Surrogate-model predictions

- monoclinic HfO2, Ag substituting for Hf next to a H interstitial: estimated HSE06 (remark: shallow levels aren't counted) E(-1/-2) − E_VBM 1.76 eV
- monoclinic ZrO2, one Zn atom in place of a host Zr atom and the Cl-on-O substitution on neighbouring sites: surrogate HSE06 pair binding energy for a Fermi level at the host's own trapped hole's level 1.66 eV
- α-Al2O3, nearest-neighbour pair of Cl at a site normally held by O and substitutional Nb on the Al site: surrogate HSE06 complex binding energy for total charge 0 1.15 eV
- anatase TiO2, F interstitial next to one N atom in place of a host O atom: ML-estimated HSE06 binding energy for all-neutral constituents 1.51 eV
- β-Si3N4, complex of C at a Si site and substitutional In on the Si sublattice: ML-predicted HSE06 (remark: shallow levels aren't counted) transition level below conduction band (0/-1) 4.55 eV
- wurtzite AlN, Si_Al-Te_N pair: ML-estimated HSE06 (remark: shallow levels aren't counted) transition level above valence band (+1/0) 4.31 eV
- h-BN, interstitial Cu paired with the V_B defect at nearest-neighbour distance: ML-HSE06 binding energy (positive if they attract) (Fermi level at mid-gap) 4.84 eV
- silicon, +2 state of the interstitial C atom: ML-r2SCAN long-range migration barrier 0.84 eV
- ZnO, interstitial Si in the +2 charge state, wurtzite: ML-r2SCAN activation energy for migration 1.03 eV
- rhombohedral perovskite LaAlO3, carbon on the aluminum site paired with substitutional calcium on the lanthanum sublattice: estimated HSE06 binding energy with pair and constituents neutral 5 eV
- InGaZnO4 (P2/m), single Hf atom replacing Ga with a single Al atom replacing Ga as its nearest neighbour, an ordered alloy: estimated HSE06 complex binding energy with E_F at the valence band's top 0.08 eV
- monoclinic Ga2O3, Al_Ga-N_O pair: ML-HSE06 complex binding energy for total charge +3 -0.31 eV
- α-quartz SiO2, nearest-neighbour pair of Y substituting for Si and the Y_Si substitutional defect: estimated HSE06 charge-conserving binding energy for Y_Si(0) + Y_Si(0) → Y_Si–Y_Si(0) 1.27 eV
- cubic Y2O3 (Ia-3), one Hf atom in place of a host Y atom paired with the Fe interstitial at nearest-neighbour distance: ML-predicted HSE06 fixed-charge binding energy (q = +2) -0.16 eV
- HfSiO4 (I41/amd), Al_Hf substitution paired with a vacancy on the O site: estimated HSE06 reaction energy gain for Al_Hf(-1) + v_O(0) → Al_Hf–v_O(-1) -0.09 eV
- wurtzite GaN, complex of Sc substituting for Ga and a N interstitial: surrogate HSE06 (remark: shallow levels aren't counted) transition level above valence band (+2/+1) 0.4 eV
- 4H-SiC, complex of Lu substituting for Si and the As_Si substitutional defect at nearest-neighbour separation: ML-predicted HSE06 (remark: shallow levels aren't counted) (+1/0) level measured from the valence band maximum 0.46 eV
- 3C-GaP, Ta replacing a Ga atom next to Zn in place of one Ga atom: estimated HSE06 stabilization energy of the pair in Ta_Ga(0) + Zn_Ga(-1) → Ta_Ga–Zn_Ga(-1) 0.09 eV
- rutile SnO2, Sc_Sn-Zr_Sn pair: ML-predicted HSE06 (remark: shallow levels aren't counted) CBM-referenced depth of ε(+1/0) 2.38 eV
- rutile GeO2, Li atom at an interstitial site beside As in place of one Ge atom: ML-HSE06 (remark: shallow levels aren't counted) E_C − ε(+2/0) 0.71 eV
- MgO (Fm-3m), Ag on Mg's site next to interstitial Li: ML-HSE06 pair binding energy for a Fermi level at the valence band's top -0.25 eV
- CdTe (F-43m), interstitial Cl in the +3 charge state, zinc-blende: ML-estimated HSE06 migration barrier 1.03 eV
- HfZrO4 (Pc), Cu at an interstitial site directly beside a single Na atom replacing Hf, an ordered alloy: surrogate HSE06 binding energy (positive if they attract) (Fermi level at mid-gap) 1.37 eV
- bixbyite In2O3, S_O-Cr_i complex: ML-estimated HSE06 energy released by the reaction S_O(0) + Cr_i(+2) → S_O–Cr_i(+2) 0.19 eV